Ni57Hf19Ca13Nb11 amorphous alloy
functional: ML-r2SCAN
remark: a learned potential made the glass
energy of formation: -0.15 eV/atom

NpP2S6 in P42/m
functional: ML-r2SCAN+rVV10
remark: without LO-TO splitting
highest optical phonon frequency at Γ: 610 cm^-1

monolayer PtS2 on Ti3C2Cl2
functional: ML-r2SCAN+rVV10
W_ad (unrelaxed): 0.23 J m-2

Ga2WZn3N6 in #185
functional: ML-HSE06
predicted band gap E_g: 3.12 eV

RhSrBa2O6(001) surface in #12, from the bulk band edges
functional: ML-r2SCAN
ionization potential: 2.77 eV

a-Si0.52Zr0.48O0.24N1.17
functional: ML-r2SCAN with HSE06's shift
remark: a learned potential made the glass; this method failed a lab check
predicted Tauc-plot optical bandgap: 3.20 eV

PdH/GaP(001) metal-semiconductor junction
functional: ML-r2SCAN
specific interface energy γ_i: 0.08 J m-2

In0.5Al0.4375Ga0.0625As0.875Sb0.125/AlAsSb (Sb content 68.75%) heterojunction (substrate: InP(001))
functional: ML-HSE06 with spin–orbit coupling
remark: this method failed a lab check
CBO (second layer − the first layer): 0.48 eV

a-Al2O3 with a crystalline Rh3Ti overlayer
functional: ML-r2SCAN
remark: a learned potential made the glass
W_sep (unrelaxed): 2.30 J m-2

U2V2O11 in P21/c
functional: ML-r2SCAN
electron band mass: 21.8 m_e

NiZrSr(100) surface in #64
functional: ML-r2SCAN
WF: 2.42 eV

a-MgSiO3 on GaN
functional: ML-r2SCAN with hybrid band edges
remark: a learned potential made the glass; this method failed a lab check
CBO (insulator − the semiconductor): 3.03 eV

Cr2La2O7 in #12, point defect Cr(i)
functional: ML-HSE06
remark: further charges may be stable
(0/−1) charge transition level above the VBM: 2.75 eV

magnesium carbodiimide (MgCN2) in #122
functional: ML-r2SCANh
predicted band gap E_g: 5.29 eV

KSb5O12(0001) surface in #150
functional: ML-r2SCAN
surface formation energy: 0.38 J m-2

SnSrS2 in #11
functional: ML-r2SCAN+rVV10
hole eff. mass: 0.311 m_e

a-HfO2-La2O3-Al2O3 (molar ratio 88.3:8.4:3.4)
functional: ML-r2SCAN+rVV10
remark: a learned potential made the glass
density (d): 8.66 g cm⁻³

single-layer BiOI/As(01-12)
functional: ML-r2SCAN+rVV10
W_ad (unrelaxed): 0.27 J m-2

Cs2NaTbCl6 in Fm-3m
functional: ML-r2SCAN+rVV10
formation energy from the elements: -2.55 eV/atom

Na2KB3F12(100) surface in #62, from the bulk band edges
functional: ML-r2SCAN
ionization potential: 9.47 eV

In5NiLa3 in #189
functional: ML-r2SCAN
G: 36.7 GPa

Sr7Si15BiPt12 in Cmcm, (110) surface
functional: ML-r2SCAN
WF: 3.56 eV

Pd8TaTi2 in #12
functional: ML-r2SCAN
bare plasma frequency ω_pl: 2.67 eV

a-HfSiO4 with a Co3Au overlayer
functional: ML-r2SCAN
remark: a learned potential made the glass; this method failed a lab check
effective gate work function φ_m,eff: 4.66 eV

Ba0.5Ca0.5Sn0.5Ti0.5O3/NaSbO3 heterojunction (substrate: SrHf0.25Ti0.75O3(001))
functional: an ML model of a dielectric-dependent hybrid with spin–orbit coupling
remark: this method failed a lab check
VBO (first layer − the second layer): 0.34 eV

GaBaLiTeO6 in #216
functional: ML-r2SCAN
electronic part of the relative permittivity at the r²SCAN level: 4.15

YPd3/diamond(001) metal-semiconductor junction
functional: ML-r2SCAN with HSE06 band edges
remark: this method failed a lab check
Schottky barrier height for electrons: 4.38 eV

a-Si0.7La0.3O1.59N0.18 on GaN
functional: ML-r2SCAN with hybrid band edges
remark: a learned potential made the glass; this method failed a lab check
CBO (insulator − the semiconductor): 3.04 eV

In0.375Ga0.625As0.6875Sb0.3125/In0.75Al0.25As on InP(110)
functional: ML-HSE06 with spin–orbit coupling
remark: this method failed a lab check
CBO (second layer − the first layer): 0.02 eV

Pd2MgB2(111) surface in #70
functional: ML-r2SCAN
WF: 4.14 eV

a-Ga2O3–ZrO2–WO3–TeO2 (37.9 mol% Ga2O3, 30.3 mol% ZrO2, 20.7 mol% WO3, 11 mol% TeO2)
functional: ML-r2SCAN+rVV10
remark: a learned potential made the glass
elastic modulus (E): 82 GPa

ScB13C in Ima2, B migration by the vacancy mechanism, charge: 3, path: the easiest
functional: ML-HSE06 on a learned potential's paths
E_m: 1.38 eV